Output of a DFT surrogate for materials that may not exist.

Calculations on Ga₁₀As₄₁Sb₉S₄₀ glass with ML-r2SCAN with HSE06's shift (remark: a learned potential made the glass; this method failed a lab check) yield an estimated Tauc bandgap Eg of 1.22 eV.
With ML-r2SCAN with HSE06's shift, we obtain for (ZrO₂)₀.₅₄₄(Ta₂O₅)₀.₁₈₃(HfO₂)₀.₂₇₂ glass (remark: a learned potential made the glass; this method failed a lab check) an estimated Tauc bandgap Eg of 4.88 eV.
Calculations on (HfO₂)₀.₆₅₈(P₂O₅)₀.₁₈₈(K₂O)₀.₁₅₄ glass with ML-r2SCAN with HSE06's shift (remark: a learned potential made the glass; this method failed a lab check) yield an estimated Tauc bandgap Eg of 5.96 eV.
With ML-r2SCAN with HSE06's shift, we obtain for Ti₀.₆₄Sr₀.₃Sc₀.₀₆O₁.₂₁₅N₀.₃₀₄ glass (remark: a learned potential made the glass; this method failed a lab check) an estimated Tauc bandgap Eg of 3.66 eV.